formula & symmetry & functional & result \\
\hline
triclinic ZnNiIn4Al4F30 & P-1 & ML-r2SCAN+rVV10 & hole mass 13.1 m_e \\
monoclinic Sr2YBiSe5 & C2/m & ML-DFT (r2SCAN) & static permittivity 24.0 \\